Machine-learning estimates, not calculations

Q: What does ML-r²SCAN+rVV10 give for Fm-3m Ca(110) on Fm-3m LiBr(100) (remark: this method failed a lab check: work of separation)?
A: The work of separation (WoS) is 0.37 J/m².

Q: What does ML-r²SCAN+rVV10 give for F-43m InSb(100) on Pm-3m CsPbF3(100)?
A: The work of separation (WoS) is 0.51 J/m².

Task: estimate the ML-r²SCAN+rVV10 result for Cs(110) (Im$\bar{3}$m) on LuRh$_{2}$(111) (Fd$\bar{3}$m).
Answer: work of separation (WoS) 1.15 J/m²

Q: What does ML-r²SCAN+rVV10 give for Co(111) (Fm$\bar{3}$m) on Rb$_{2}$CaH$_{4}$(001) (I4/mmm) (remark: this method failed a lab check: work of separation)?
A: The work of separation (WoS) is 0.78 J/m².